Learned estimates of DFT results for possibly hypothetical materials

- Sr3MnNb8O24 (C2, no. 5): ML-DFT (r2SCAN) predicted band gap 1.9 eV
- Zr6In2C (Fm-3m): ML-DFT (r2SCAN) plasma frequency 2.3 eV